1. Sc$_{4}$CdO$_{6}$ (space group #63): ML-DFT (r2SCAN) Re(ε) at 633 nm 0
2. CuRhZr$_{4}$ (space group #65): ML-DFT (r2SCAN) Re(ε) at 633 nm -5
3. In$_{7}$Sc$_{4}$Cs$_{2}$Sb$_{4}$P (space group #129): ML-DFT (r2SCAN) Re(ε) at 633 nm 3
4. La5Pd4P4O4Br2 (space group I4/mmm): ML-DFT (r2SCAN) Re(ε) at 633 nm 9
5. ZnCo$_{2}$Mg$_{6}$ (space group #71): ML-DFT (r2SCAN) Re(ε) at 633 nm -11
6. Ca$_{2}$Ga$_{4}$GePb$_{3}$ (space group #115): ML-DFT (r2SCAN) Re(ε) at 633 nm -2
7. Al$_{6}$Pd$_{4}$Sr (space group #187): ML-DFT (r2SCAN) Re(ε) at 633 nm -12
8. MgCa (space group #139): ML-DFT (r2SCAN) Re(ε) at 633 nm -11
9. NiCu2Si2 (space group Cmmm): ML-DFT (r2SCAN) Re(ε) at 633 nm -4
10. Be4Zn3B12 (space group Pm-3n): ML-DFT (r2SCAN) Re(ε) at 633 nm -4
11. IrSnS$_{4}$ (space group #216): ML-r2SCAN+rVV10 Re(ε) at 633 nm 9
12. Sc6ZnCuRu4 (space group P4/mmm): ML-DFT (r2SCAN) Re(ε) at 633 nm 1
13. Sr4Pd3In (space group Pmm2): ML-DFT (r2SCAN) Re(ε) at 633 nm -3
14. RuSc$_{6}$As$_{2}$Se$_{3}$ (space group #12): ML-DFT (r2SCAN) Re(ε) at 633 nm 9
15. Ba3Cu4Al16 (space group I4/mmm): ML-DFT (r2SCAN) Re(ε) at 633 nm -8
16. La2ZrAg3P3 (space group I4/mmm): ML-DFT (r2SCAN) Re(ε) at 633 nm 7
17. Ba2Mg3ZnPd6 (space group C2/m): ML-DFT (r2SCAN) Re(ε) at 633 nm -5
18. SrAuGaHf (space group #38): ML-DFT (r2SCAN) Re(ε) at 633 nm 0
19. GdZr9TaNb2Al4 (space group Pm-3m): ML-DFT (r2SCAN) Re(ε) at 633 nm -1
20. Ga$_{4}$AgZn$_{5}$ (space group #123): ML-DFT (r2SCAN) Re(ε) at 633 nm -38
21. Y2Pt3TeGe4 (space group P-4m2): ML-DFT (r2SCAN) Re(ε) at 633 nm 2
22. RhAs$_{2}$ (space group #58): ML-DFT (r2SCAN) Re(ε) at 633 nm 18
23. Y3Rh5Si2 (space group P4/mbm): ML-DFT (r2SCAN) Re(ε) at 633 nm -2
24. Zn$_{6}$ScCd$_{5}$ (space group #65): ML-DFT (r2SCAN) Re(ε) at 633 nm -20